Within ML-r2SCAN+rVV10, the W (110) [Im-3m]/RuAs2 (101) [Pnnm] interface is found to have a dipole-induced potential shift at the interface of 0.20 eV.
Pm-3m YZn(100) on P-4m2 HgZnTe2(100) [zincblende (110)] was studied in ML-r2SCAN+rVV10, where its dipole-induced potential shift at the interface equals -1.11 eV.
the Rh2P (110) [Fm-3m]/Si (100) [Fd-3m] interface, fit 3 was studied in ML-r2SCAN+rVV10, where its dipole-induced potential shift at the interface equals 0.06 eV.
the TiS3 (001) [P21/m]/C (110) [Fd-3m] interface, fit 2 was studied in ML-r2SCAN+rVV10, where its dipole-induced potential shift at the interface equals 0.02 eV.
Within ML-r2SCAN+rVV10, the Ni3C (10-14) [R-3c]/OsAl2 (001) [I4/mmm] interface is found to have a dipole-induced potential shift at the interface of 1.06 eV.
Within ML-r2SCAN+rVV10, the SrIn2O4 (100) [Pnma]/Bi2Se3O10 (110) [C2/c] interface is found to have a dipole-induced potential shift at the interface of -0.89 eV.
Within ML-r2SCAN+rVV10, the TmOI (001) [P4/nmm]/BaO (100) [Fm-3m] interface, fit 2 is found to have a dipole-induced potential shift at the interface of 0.16 eV.
Within ML-r2SCAN+rVV10, the TiRh3 (101) [I4/mmm]/HfO2 (111) [Fm-3m] interface, fit 2 is found to have a dipole-induced potential shift at the interface of 0.29 eV.